ML-HSE06 + spin-orbit coupling predicts that the interface of Zn$_{0.25}$Cd$_{0.375}$Mg$_{0.375}$S with MgS, strained to GaAs (110) (remark: this method failed a lab check) has an electron barrier from the first layer into the second of 0.80 eV. ML-r²SCAN predicts that a neutral N vacancy ($\mathrm{V_{N}}$) in Ca$_2$PaN$_3$ [Cmcm] (N-rich conditions) has a formation energy of 3.38 eV. ML-r2SCAN with HSE06 band edges predicts that AlGaN$_2$(000$\bar{1}$) contacted by BaGe$_6$ (remark: this method failed a lab check) has an electron barrier of 2.42 eV. ML-r2SCAN+rVV10 predicts that BL ZrNiTe$_5$ (remark: this method failed a lab check) has a work of separation of 0.361 J/m². ML-r²SCAN predicts that Mg$_2$Mo$_2$Ge [I4/mmm] has a formation energy of -0.02 eV/atom. ML-r²SCAN predicts that AgAl$_3$As$_2$Se$_2$ [P$\bar{4}$m2] has a shear modulus of 27.5 GPa. ML-r²SCAN gives CdSe(000$\bar{1}$) contacted by ZrNi$_3$ an interface energy of 0.50 J/m². ML-r²SCAN gives a neutral In vacancy ($\mathrm{V_{In}}$) in AgInSe$_2$ [Pna2$_1$] (In-rich conditions) a formation energy of 3.82 eV. ML-r2SCAN+rVV10 gives Ge$_{13}$H$_{10}$S$_4$ [P$\bar{1}$] an electron effective mass of 0.60 m_e. ML-r²SCAN gives the amorphous SiO$_2$/HfO$_2$ interface modified by an oxide layer of 75 at.% Ti and 25 at.% Gd on a cation basis (remark: a learned potential made the glass; this method failed a lab check; the HfO2 is largely crystalline) a threshold shift of -0.142 V. ML-r2SCAN+rVV10 on a learned potential's paths predicts that Cl diffusing interstitially in rubidium tetrachloroplatinate(II) (Rb₂PtCl₄) [P4/mmm] (ion charge: -1, path: the easiest) has a migration barrier of 0.78 eV. ML-HSE predicts that a Ge-on-P substitution ($\mathrm{Ge_{P}}$) in YZnPO [R$\bar{3}$m] (remark: further charges may be stable) has a transition level above valence band (0/-1) of 0.19 eV.